# Predictions of a model fitted to DFT for materials that may not exist (not first-principles results)

Calculations on Al on Ti's site in Ca2TiSnSi2O10 in P-1 with ML-r2SCAN with HSE06 band edges (remark: further charges may be stable) yield a transition level ε(0/-) measured from the VBM of 1.60 eV. Calculations on a native tellurium interstitial in YAgTe<sub>2</sub> in C2/m, no. 12 with ML-r2SCAN with HSE06 band edges (remark: further charges may be stable) yield a transition level ε(0/-) measured from the VBM of 1.12 eV. With ML-HSE06, we obtain for substitutional aluminum on the titanium site in TiO<sub>2</sub> in P4<sub>2</sub>/mnm, no. 136 (remark: further charges may be stable) a transition level ε(0/-) measured from the VBM of 0.30 eV. Calculations on Sr on Rb's site in Rb2SnF4 in Pnma with ML-HSE06 (remark: further charges may be stable) yield a transition level ε(0/-) measured from the VBM of 4.05 eV. Calculations on As on S's site in Ca2P2S6 in P21/c with ML-HSE06 (remark: further charges may be stable) yield a transition level ε(0/-) measured from the VBM of 1.85 eV. With ML-HSE06, we obtain for substitutional silver on the tellurium site in CdZnTe<sub>2</sub> in Cm, no. 8 (remark: further charges may be stable) a transition level ε(0/-) measured from the VBM of 1.17 eV. With ML-r2SCAN with HSE06 band edges, we obtain for substitutional cerium on the tantalum site in Sr<sub>3</sub>Ta<sub>6</sub>Si<sub>4</sub>O<sub>26</sub> in P-62m, no. 189 (remark: further charges may be stable) a transition level ε(0/-) measured from the VBM of 1.40 eV. Calculations on substitutional vanadium on the silicon site in Ti<sub>2</sub>Pt<sub>2</sub>SnSi in Pm, no. 6 with ML-r2SCAN with HSE06 band edges (remark: further charges may be stable) yield a transition level ε(0/-) measured from the VBM of 0.64 eV. Calculations on Al on Ti's site in TiS2 in R-3m with ML-HSE06 (remark: further charges may be stable) yield a transition level ε(0/-) measured from the VBM of 0.00 eV. Calculations on a cadmium-on-silicon antisite in Cu<sub>2</sub>CdSiSe<sub>4</sub> in I-42m, no. 121 with ML-r2SCAN with HSE06 band edges (remark: further charges may be stable) yield a transition level ε(0/-) measured from the VBM of 0.15 eV. Calculations on substitutional nitrogen on the oxygen site in C<sub>16</sub>H<sub>6</sub>O<sub>8</sub>Pb<sub>2</sub> in C2/m, no. 12 with ML-HSE06 (remark: further charges may be stable) yield a transition level ε(0/-) measured from the VBM of 1.48 eV. Calculations on substitutional nitrogen on the tellurium site in MgTe in F-43m, no. 216 with ML-DD-RSH-CAM (remark: further charges may be stable) yield a transition level ε(0/-) measured from the VBM of 0.60 eV. With ML-HSE06, we obtain for substitutional nitrogen on the oxygen site in CoRh<sub>2</sub>TiO<sub>6</sub> in R3, no. 146 (remark: further charges may be stable) a transition level ε(0/-) measured from the VBM of 1.15 eV. Calculations on a nitrogen-on-cobalt antisite in Mg<sub>3</sub>CoN<sub>3</sub> in P6<sub>3</sub>/mmc, no. 194 with ML-r2SCAN with HSE06 band edges (remark: further charges may be stable) yield a transition level ε(0/-) measured from the VBM of 1.59 eV. Calculations on substitutional magnesium on the gallium site in chalcopyrite InGaSb<sub>2</sub> with ML-HSE06 (remark: further charges may be stable) yield a transition level ε(0/-) measured from the VBM of 0.02 eV. With ML-PBE0, we obtain for N on O's site in MgO in Fm-3m (remark: further charges may be stable) a transition level ε(0/-) measured from the VBM of 2.93 eV.